Surrogate-model predictions for real and hypothetical materials.

[ML-r2SCAN meta-GGA] ZnRe6Mo2Rh3Hf6 in P-6m2: G-modulus = 84 GPa
[ML-r2SCAN meta-GGA] Nb8AlGa7O32 in Cm: estimated VBM–CBM gap = 3.86 eV
[ML-r2SCAN+rVV10] amorphous P64Ca36 oxynitride with 59% N (remark: a learned potential made the glass): density = 3.02 g/cm3
[ML-r2SCAN with hybrid band edges] amorphous Si0.7Nb0.3O2.15/4H-SiC interface (remark: a learned potential made the glass; this method failed a lab check): electron tunneling barrier = 1.00 eV